Estimated by a model fitted to DFT

1. Pm3̄m PrB₆ (111) on top of P6₃/mmc WB₂ (101̄2): surrogate r²SCAN+rVV10 work of separation 2.45 J/m²
2. Cmcm Hf₃AlN (001) on top of Fm3̄m YH₂ (111): surrogate r²SCAN+rVV10 work of separation 1.79 J/m²